# Surrogate-model predictions (not simulated directly)

Q: What does ML-r²SCAN+rVV10 give for the In3Ga2PtS10 (10-11) surface (P61, No. 169) (from the bulk band edges)?
A: The ionization energy is 6.04 eV.

Q: What does ML-HSE06, on the structure from r²SCAN+U give for ScTlW2SO7 (P1, No. 1)?
A: The electronic dielectric constant is 4.47.

Task: estimate the ML-r²SCAN result for Th2NiCo (P21/m).
Answer: electrical resistivity at 300 K 21.2 uOhm cm

Task: estimate the ML-r²SCAN+rVV10 with HSE06 band edges result for the cubic C(110)/tetragonal Ba2OTe(001) heterointerface, coincidence cell 2.
Answer: hole barrier from the film into the substrate -1.04 eV